Compound	Space group	Method	Predicted E_g (with SOC) [eV]
AgPOF4	#14	ML-HSE	4.63
TaAgIn	P63/mmc	ML-r²SCAN	0.00
AlScGe3O9	#2	ML-HSE	5.03
La3Pa4Sn4	Immm	ML-r²SCAN	0.00
Sn3PoSeS	#11	ML-HSE	0.33
Sn2Ag2Mg2Ca	#166	ML-r²SCAN	0.00
ThIn2I6	#173	ML-r2SCAN+rVV10	2.21
Ce4Eu2Ga3Fe2Au	Amm2	ML-r²SCAN	0.00